potassium magnesium vanadium bromide KMgVBr6 in C2/c, No. 15 by ML-r2SCAN+U+rVV10 shifted to the HSE06 gap -> theoretical maximum power conversion efficiency of a 0.5 μm thick solar cell from direct absorption 7.4 %
Zn2VSbO6 in P21/m by ML-r2SCAN+U -> electron DOS mass m_de 0.95 m0
Co2RbAsO6 in R3, No. 146, T/K = 300 by ML-r2SCAN+U -> median lifetime of heat-carrying phonons 12.3 ps
intermetallic Sc3Ru2NiTi3 in P-62m, No. 189 by ML-r2SCAN -> reflectance at 450 nm 52.6 %